Estimates from a network trained on simulations (not calculations):

Within ML-r²SCAN+rVV10 with HSE06 band edges, the cubic V₃Sn(110)/cubic PbTiO₃(110) interface (remark: this method failed a lab check) is found to have a φBn of 0.2 eV. Within ML-r²SCAN+rVV10 with HSE06 band edges, rhombohedral Bi₂Te₂Se(0001) grown on tetragonal CdAs₂(110) is found to have a valence-band edge of the film above that of the substrate of -0.7 eV. Within ML-r2SCAN, Cs3PC2N2O5 (P2/c) (remark: without LO-TO splitting) is found to have a highest optical phonon frequency at Γ of 1907 1/cm. Cu₃Au(111) in contact with Al₂O₃(112̄0) (corundum type) was studied in ML-r²SCAN+rVV10 with HSE06 band edges, where its φBn equals 3.4 eV.